Estimates for ideal, clean interfaces

estimated r²SCAN+rVV10 gives rhombohedral Ni3S2 (10-11) grown on orthorhombic SiSe2 (110) (remark: this method failed a lab check: work of separation) an ideal work of separation of 0.57 J m⁻².

estimated r²SCAN+rVV10 predicts that a film of Ce (001) on SnO (001) (remark: this method failed a lab check: a work of adhesion's change between two substrates) has an ideal work of separation of 0.92 J m⁻².

estimated r²SCAN+rVV10 gives monoclinic TaTe2 (20-1) grown on perovskite YScO3 (110) (remark: this method failed a lab check: work of separation) an ideal work of separation of 0.46 J m⁻².

estimated r²SCAN+rVV10 predicts that β-W (110) grown on cubic Bi4Si3O12 (110) (remark: this method failed a lab check: work of separation) has an ideal work of separation of 2.56 J m⁻².

estimated r²SCAN+rVV10 gives cubic Yb (111) grown on pyrochlore Bi2Ru2O7 (111) an ideal work of separation of 3.84 J m⁻².

estimated r²SCAN+rVV10 predicts that cubic TiRu (110) grown on TiSi2 (010) (Fddd) has an ideal work of separation of 3.62 J m⁻².

estimated r²SCAN+rVV10 gives β-W (110) grown on tetragonal TaP (001) an ideal work of separation of 5.21 J m⁻².

estimated r²SCAN+rVV10 predicts that 1T-PdTe2 (0001) grown on ilmenite-type CaSnO3 (0001) (remark: this method failed a lab check: work of separation) has an ideal work of separation of 0.42 J m⁻².

estimated r²SCAN+rVV10 predicts that tetragonal CoGa3 (001) grown on cubic YSe (100) has an ideal work of separation of 1.75 J m⁻².

estimated r²SCAN+rVV10 predicts that C2/m In2Ge2O7(110) on Pnma SrZnO2(100) has an ideal work of separation of 1.21 J m⁻².

estimated r²SCAN+rVV10 gives P63/mmc Os(0001) on Fd-3m LuRh2(100) an ideal work of separation of 4.28 J m⁻².

estimated r²SCAN+rVV10 predicts that monoclinic Nb2Se3 (10-1) grown on tetragonal SrMoO4 (101) (remark: this method failed a lab check: work of separation) has an ideal work of separation of 0.48 J m⁻².

estimated r²SCAN+rVV10 predicts that tetragonal Ti5Si4 (001) grown on α-V3S (110) has an ideal work of separation of 3.25 J m⁻².

estimated r²SCAN+rVV10 predicts that tetragonal TiAl3 (001) grown on cubic Laves phase YPt2 (111) has an ideal work of separation of 3.96 J m⁻².

estimated r²SCAN+rVV10 gives cubic ZrRu (110) grown on orthorhombic BaCl2 (001) (remark: this method failed a lab check: work of separation) an ideal work of separation of 0.88 J m⁻².

estimated r²SCAN+rVV10 predicts that orthorhombic Pd3Te2 (010) grown on cubic Laves phase ZrW2 (110) has an ideal work of separation of 3.95 J m⁻².

estimated r²SCAN+rVV10 predicts that hexagonal Zr5Ge3 (10-10) grown on orthorhombic antiperovskite Ca3AsN (100) (remark: this method failed a lab check: work of separation) has an ideal work of separation of 1.58 J m⁻².

estimated r²SCAN+rVV10 gives cubic AuZn (110) grown on orthorhombic VB (010) an ideal work of separation of 3.29 J m⁻².

estimated r²SCAN+rVV10 gives orthorhombic CaAg (010) grown on L21 Co2FeAl (111) an ideal work of separation of 2.35 J m⁻².

estimated r²SCAN+rVV10 gives MAX-phase Ti2GaN (0001) grown on trigonal La2O3 (0001) (remark: this method failed a lab check: work of separation) an ideal work of separation of 2.24 J m⁻².

estimated r²SCAN+rVV10 predicts that α-W (110) grown on orthorhombic GeAsSe (001) (remark: this method failed a lab check: work of separation) has an ideal work of separation of 1.77 J m⁻².

estimated r²SCAN+rVV10 predicts that Pt(111) on C-ended Ti3AlC(111) (antiperovskite structure) (remark: this method has passed no lab check, and failed one on pairs that react) has an ideal work of separation of 5.23 J m⁻².

estimated r²SCAN+rVV10 gives cubic Sc3InN (111) grown on trigonal Ta2C (01-11) an ideal work of separation of 3.61 J m⁻².

estimated r²SCAN+rVV10 gives α-Al (100) grown on cubic Fe3O4 (110) an ideal work of separation of 2.02 J m⁻².

estimated r²SCAN+rVV10 gives P63mc CdS(10-10) on Fm-3m K2PtCl6(100) an ideal work of separation of 0.31 J m⁻².

estimated r²SCAN+rVV10 gives cubic Yb (110) grown on tetragonal Ir3Si (101) an ideal work of separation of 2.92 J m⁻².

estimated r²SCAN+rVV10 gives a film of Sb (0001) on NaCl (110) (remark: this method failed a lab check: a work of adhesion's change between two substrates) an ideal work of separation of 0.25 J m⁻².

estimated r²SCAN+rVV10 gives cubic FeNi3 (110) grown on TiSi2 (010) (Cmcm) an ideal work of separation of 5.02 J m⁻².

estimated r²SCAN+rVV10 gives L12 ThRh3 (110) grown on hexagonal MoS2 (0001) (remark: this method failed a lab check: work of separation) an ideal work of separation of 1.68 J m⁻².

estimated r²SCAN+rVV10 gives hexagonal SrAg5 (0001) grown on orthorhombic VB (010) an ideal work of separation of 2.82 J m⁻².

estimated r²SCAN+rVV10 predicts that tetragonal Cu2CdSiTe4 (001) grown on tetragonal AgGaSe2 (101) has an ideal work of separation of 0.44 J m⁻².

estimated r²SCAN+rVV10 gives hexagonal MoC (10-10) grown on α-Al (100) an ideal work of separation of 4.35 J m⁻².